Surrogate-model predictions

Calculations on the tetragonal KAlF4(001)/rhombohedral Bi2Se3(0001) interface with surrogate r2SCAN+rVV10 yield a work of separation W_sep of 0.11 J/m^2.
With surrogate r2SCAN+rVV10, we obtain for the hexagonal Pt2Ge(11-21)/tetragonal TiSb2(110) interface a work of separation W_sep of 2.39 J/m^2.
With surrogate r2SCAN+rVV10, we obtain for the cubic LaNi2(111)/tetragonal HgCdTe2(100) [zincblende (110)] interface (remark: this method failed a lab check: work of separation) a work of separation W_sep of 2.03 J/m^2.
With surrogate r2SCAN+rVV10, we obtain for the orthorhombic Ag2SO4(001)/monoclinic ScAl3N4(010) [wurtzite (11-20)] interface a work of separation W_sep of 1.59 J/m^2.
With surrogate r2SCAN+rVV10, we obtain for Sc(0001) on YPO4(100) (zircon structure) (remark: this method failed a lab check: a work of adhesion's change between two substrates) a work of separation W_sep of 1.46 J/m^2.
With surrogate r2SCAN+rVV10, we obtain for P-3m1 SrZn2As2(10-11) on Pm-3m Mg3NF3(100) a work of separation W_sep of 0.68 J/m^2.
Calculations on the trigonal SrSb2O6(10-12)/cubic KF(100) interface with surrogate r2SCAN+rVV10 yield a work of separation W_sep of 0.57 J/m^2.
With surrogate r2SCAN+rVV10, we obtain for Pm-3m TmAu(111) on Pm-3m HoRh(111) a work of separation W_sep of 3.51 J/m^2.
Calculations on P21/m ZrTe3(001) on P4mm BaTiO3(110) with surrogate r2SCAN+rVV10 (remark: this method failed a lab check: work of separation) yield a work of separation W_sep of 0.46 J/m^2.
With surrogate r2SCAN+rVV10, we obtain for P63/mmc AuSn(10-11) on P63/mmc Ti2AlC(0001) a work of separation W_sep of 3.42 J/m^2.
Calculations on the hexagonal V2GaC(0001)/rhombohedral CdCl2(0001) interface with surrogate r2SCAN+rVV10 (remark: this method failed a lab check: work of separation) yield a work of separation W_sep of 1.51 J/m^2.
With surrogate r2SCAN+rVV10, we obtain for the orthorhombic AgCuS(010)/orthorhombic SrSnO3(010) interface a work of separation W_sep of 0.83 J/m^2.
With surrogate r2SCAN+rVV10, we obtain for the trigonal Ag2F(01-11)/hexagonal Pd2Si(11-21) interface a work of separation W_sep of 1.79 J/m^2.
With surrogate r2SCAN+rVV10, we obtain for Fm-3m Pt(100) on P4/mmm BaNb4O6(100) a work of separation W_sep of 4.19 J/m^2.
With surrogate r2SCAN+rVV10, we obtain for the orthorhombic VB(001)/hexagonal SrAs(10-10) interface (remark: this method failed a lab check: work of separation) a work of separation W_sep of 2.19 J/m^2.
Calculations on the hexagonal Ru(10-11)/cubic VIr3(110) interface with surrogate r2SCAN+rVV10 yield a work of separation W_sep of 5.65 J/m^2.
With surrogate r2SCAN+rVV10, we obtain for the cubic PrHg(110)/orthorhombic IrGe(001) interface a work of separation W_sep of 2.63 J/m^2.
With surrogate r2SCAN+rVV10, we obtain for Cmcm YGe3(010) on P42/mnm V8N(100) a work of separation W_sep of 4.42 J/m^2.
Calculations on Fm-3m LaS(100) on R-3m HgIn(11-20) with surrogate r2SCAN+rVV10 yield a work of separation W_sep of 1.29 J/m^2.
Calculations on the tetragonal Hf3Ge(110)/orthorhombic CaTiO3(001) interface with surrogate r2SCAN+rVV10 (remark: this method failed a lab check: work of separation) yield a work of separation W_sep of 2.68 J/m^2.
Calculations on the cubic BAs(110)/monoclinic Te2O5(10-1) interface with surrogate r2SCAN+rVV10 yield a work of separation W_sep of 2.19 J/m^2.
Calculations on P-6m2 MoC(11-20) on Pnma TlAgTe(001) with surrogate r2SCAN+rVV10 (remark: this method failed a lab check: work of separation) yield a work of separation W_sep of 1.66 J/m^2.
With surrogate r2SCAN+rVV10, we obtain for the hexagonal AlTi4N3(0001)/cubic NdB6(111) interface a work of separation W_sep of 3.96 J/m^2.
With surrogate r2SCAN+rVV10, we obtain for the tetragonal Gd2BiO2(103)/cubic Ta(110) interface a work of separation W_sep of 2.72 J/m^2.